| formula | space group | case | functional | work function φ [eV] |
|---|---|---|---|---|
| chromium silicide (Cr2Si) | Pmmn | (0 1 0) surface | ML-r²SCAN | 4.5 |